Cs<sub>2</sub>AgAsBr<sub>6</sub> (space group Fm-3m) by ML-HSE06 => predicted band gap 1.4 eV
a-SiO<sub>2</sub>/a-HfO<sub>2</sub> interface with CsO_x interlayer (Cs dose 3.6×10¹⁴ cm⁻²) by ML-r2SCAN (remark: a learned potential made the glass; this method failed a lab check; the HfO2 is largely crystalline) => threshold shift -2.19 V
Mn<sub>9</sub>SiSn<sub>9</sub>Ge (space group C2/c) by ML-r2SCAN => shear modulus 44 GPa
crystalline V<sub>3</sub>HfC<sub>4</sub>–HfSiO<sub>4</sub> interface by ML-r2SCAN (remark: a learned potential made the glass; this method failed a lab check) => effective work function 4.6 eV